Neural-network predictions for materials that may not exist:

When EuPd2As2 (C2/m) is calculated with ML-r²SCAN, the DOS at EF with SOC is 0.69 per eV per atom.

When FeZr5In4 (P4/mmm) is calculated with ML-r²SCAN, the DOS at EF with SOC is 0.596 per eV per atom.

We ran ML-r²SCAN on Dy3Lu2Te7 (C2/m) and found that its DOS at EF with SOC is 0.187 per eV per atom.

We ran ML-r²SCAN on CaYPd4In2 (P-6m2) and found that its DOS at EF with SOC is 0.486 per eV per atom.

We ran ML-r²SCAN on V6GeTeC (P4/nmm) and found that its DOS at EF with SOC is 0.627 per eV per atom.

We ran ML-r²SCAN on Dy12Y4Ni20Pt3 (P3m1) and found that its DOS at EF with SOC is 0.585 per eV per atom.

We ran ML-r²SCAN on MgMn2AuAs (P4/mmm) and found that its DOS at EF with SOC is 0.322 per eV per atom.

When AgAuO2 (Pmmm) is calculated with ML-r²SCAN, the DOS at EF with SOC is 0.249 per eV per atom.

We ran ML-r²SCAN on Sc8Pt2Al3 (C2/m) and found that its DOS at EF with SOC is 0.69 per eV per atom.

We ran ML-r²SCAN on NdGeAsPt (P3) and found that its DOS at EF with SOC is 0.238 per eV per atom.

We ran ML-r²SCAN on BaRhInSi (R3m) and found that its DOS at EF with SOC is 0.526 per eV per atom.

When Y2Ag3SAl4 (P-4m2) is calculated with ML-r²SCAN, the DOS at EF with SOC is 0.373 per eV per atom.

We ran ML-r²SCAN on Pd5PtSnSi2 (P2_12_12_1) and found that its DOS at EF with SOC is 0.227 per eV per atom.

We ran ML-r²SCAN on AgAu2Sc4 (I41/a) and found that its DOS at EF with SOC is 0.68 per eV per atom.

We ran ML-r²SCAN on Y2Au2Pb3 (Cmcm) and found that its DOS at EF with SOC is 0.367 per eV per atom.

We ran ML-r2SCAN+U on GaRh2IrO8 (Cmmm) and found that its DOS at EF with SOC is 0.338 per eV per atom.

We ran ML-r²SCAN on Ca5CdAu6 (P-4m2) and found that its DOS at EF with SOC is 0.536 per eV per atom.

We ran ML-r²SCAN on Ba2GeTaO6 (Fm-3m) and found that its DOS at EF with SOC is 0.198 per eV per atom.

We ran ML-r²SCAN on Cr2RuPt9 (P4/mmm) and found that its DOS at EF with SOC is 1.19 per eV per atom.

When Au5ZrZn6 (Immm) is calculated with ML-r²SCAN, the DOS at EF with SOC is 0.302 per eV per atom.

When La10Al3InSn4 (P4) is calculated with ML-r²SCAN, the DOS at EF with SOC is 0.608 per eV per atom.

When Zr3Ti21Nb4Rh20 (I4/mmm) is calculated with ML-r²SCAN, the DOS at EF with SOC is 0.74 per eV per atom.

When Sr2ZnSbO6 (R-3) is calculated with ML-r²SCAN, the DOS at EF with SOC is 0.463 per eV per atom.

When HfIrS4 (P2/m) is calculated with ML-r2SCAN+rVV10, the DOS at EF with SOC is 0.471 per eV per atom.